Surrogate-model predictions

We ran ML-predicted HSE06 on a complex of the V_O defect and one W atom in place of a host Hf atom at nearest-neighbour separation in polar orthorhombic HfO2 (Pca21) (remark: shallow levels aren't counted) and found that its transition level above valence band (-2/-3) is 5.03 eV.